Predictions of a model fitted to DFT for real and hypothetical materials (not calculations).

TaNb2Tl3Os3Pd3 (I-4m2, tetragonal) by ML-DFT (r2SCAN) => Debye-averaged speed of sound 2.08 km/s